Machine-learning estimates, not calculations

Re(0001) on VN(001) (rock salt structure) by surrogate r2SCAN+rVV10 (remark: this method has passed no lab check, and failed one on pairs that react) -> reversible work per unit area to separate the interface into two free surfaces 2.64 J/m^2
anti-ThCr2Si2-type Gd₂BiO₂(101) covered by cubic PtSn₂(111) by surrogate r2SCAN+rVV10 -> work per unit area to separate the interface into two free surfaces 0.82 J/m^2
orthorhombic Cr₃C₂(001) covered by L12 HfIr₃(100) by surrogate r2SCAN+rVV10 -> work per unit area to separate the interface into two free surfaces 6.36 J/m^2
rhombohedral LiPb(112̄0) covered by bcc Ta(110) by surrogate r2SCAN+rVV10 -> work per unit area to separate the interface into two free surfaces 2.17 J/m^2
tetragonal Dy₂O₂Te(102) covered by cubic TmMg(100) by surrogate r2SCAN+rVV10 (remark: this method failed a lab check: work of separation) -> work per unit area to separate the interface into two free surfaces 2.02 J/m^2
Pm-3m PrCd(110) on I41/a CaZnF4(101) by surrogate r2SCAN+rVV10 (remark: this method failed a lab check: work of separation) -> work per unit area to separate the interface into two free surfaces 1.81 J/m^2
hexagonal YCuO₂(101̄0) covered by cubic ScSe(100) by surrogate r2SCAN+rVV10 (remark: this method failed a lab check: work of separation) -> work per unit area to separate the interface into two free surfaces 0.92 J/m^2
NiSi(011) (MnP structure)/RuAl(110) interface by surrogate r2SCAN+rVV10 (remark: this method has passed no lab check, and failed one on pairs that react) -> reversible work per unit area to separate the interface into two free surfaces 3.61 J/m^2
β′-TaRu(110) covered by cubic Mo₃Si(111) by surrogate r2SCAN+rVV10 -> work per unit area to separate the interface into two free surfaces 4.73 J/m^2
rhombohedral CrI₃(0001) covered by trigonal HfTe₂(0001) by surrogate r2SCAN+rVV10 (remark: this method failed a lab check: work of separation) -> work per unit area to separate the interface into two free surfaces 0.28 J/m^2
antiperovskite Sr₃BiN(110) covered by tetragonal CuInSe₂(101) by surrogate r2SCAN+rVV10 -> work per unit area to separate the interface into two free surfaces 1.04 J/m^2
P-3m1 SrZn2As2(10-11) on R-3m TlBiS2(01-12) by surrogate r2SCAN+rVV10 -> work per unit area to separate the interface into two free surfaces 0.57 J/m^2
hexagonal PtSb(101̄0) covered by oP₁₀-CrB₄(101) by surrogate r2SCAN+rVV10 -> work per unit area to separate the interface into two free surfaces 1.62 J/m^2
cubic ZrIr₃(100) covered by hexagonal NbN(101̄2) by surrogate r2SCAN+rVV10 -> work per unit area to separate the interface into two free surfaces 5.22 J/m^2
CsCl-type SmRh(110) covered by hexagonal NbSe₂(0001) by surrogate r2SCAN+rVV10 -> work per unit area to separate the interface into two free surfaces 1.87 J/m^2
R32 Ni3Se2(01-12) on Ia-3 Mg3P2(110) by surrogate r2SCAN+rVV10 (remark: this method failed a lab check: work of separation) -> work per unit area to separate the interface into two free surfaces 1.28 J/m^2
tetragonal BaCu₂O₂(001) covered by trigonal La₂O₂Se(011̄1) by surrogate r2SCAN+rVV10 -> work per unit area to separate the interface into two free surfaces 1.15 J/m^2
orthorhombic Zn₂SnO₄(001) [spinel (100)] covered by tetragonal CdZnTe₂(112) [zincblende (110)] by surrogate r2SCAN+rVV10 -> work per unit area to separate the interface into two free surfaces 0.8 J/m^2
tetragonal Ba₂CaWO₆(001) covered by orthorhombic V₃B₄(001) by surrogate r2SCAN+rVV10 (remark: this method failed a lab check: work of separation) -> work per unit area to separate the interface into two free surfaces 3.94 J/m^2
cubic YB₁₂(111) covered by orthorhombic W₂C(010) by surrogate r2SCAN+rVV10 -> work per unit area to separate the interface into two free surfaces 5.46 J/m^2
Mo-terminated Mo₃Si(110) (A15 structure)/Ni(111) interface by surrogate r2SCAN+rVV10 (remark: this method has passed no lab check, and failed one on pairs that react) -> reversible work per unit area to separate the interface into two free surfaces 4.48 J/m^2
orthorhombic InI(001) covered by monoclinic Ni₃Sn₄(100) by surrogate r2SCAN+rVV10 (remark: this method failed a lab check: work of separation) -> work per unit area to separate the interface into two free surfaces 1.16 J/m^2
orthorhombic Hf₃AlN(001) covered by tetragonal Ti₄O₅(101) by surrogate r2SCAN+rVV10 -> work per unit area to separate the interface into two free surfaces 3.09 J/m^2
tetragonal Ba₂ZrO₄(110) covered by B2 ErMg(110) by surrogate r2SCAN+rVV10 (remark: this method failed a lab check: work of separation) -> work per unit area to separate the interface into two free surfaces 1.57 J/m^2
R3m MoS2(0001) on R-3m LiCoO2(0001) by surrogate r2SCAN+rVV10 -> work per unit area to separate the interface into two free surfaces 0.51 J/m^2
cubic RbCl(100) covered by bcc W(110) by surrogate r2SCAN+rVV10 (remark: this method failed a lab check: work of separation) -> work per unit area to separate the interface into two free surfaces 0.33 J/m^2
orthorhombic Bi₂O₂S(021) covered by tetragonal CuAl₂(211) by surrogate r2SCAN+rVV10 (remark: this method failed a lab check: work of separation) -> work per unit area to separate the interface into two free surfaces 1.21 J/m^2
cubic ScS(100) covered by cubic ZrB₁₂(100) by surrogate r2SCAN+rVV10 -> work per unit area to separate the interface into two free surfaces 2.44 J/m^2
cubic Cu₃Au(100) covered by hexagonal Sm(0001) by surrogate r2SCAN+rVV10 -> work per unit area to separate the interface into two free surfaces 2.99 J/m^2
Fm-3m Cu(111) on Fm-3m Rh2P(100) by surrogate r2SCAN+rVV10 -> work per unit area to separate the interface into two free surfaces 3.75 J/m^2
hexagonal NdGa₂(101̄1) covered by hexagonal ScB₂(101̄1) by surrogate r2SCAN+rVV10 -> work per unit area to separate the interface into two free surfaces 2.36 J/m^2
orthorhombic Nb₂B₃(010) covered by tetragonal Co₂B(101) by surrogate r2SCAN+rVV10 -> work per unit area to separate the interface into two free surfaces 4.92 J/m^2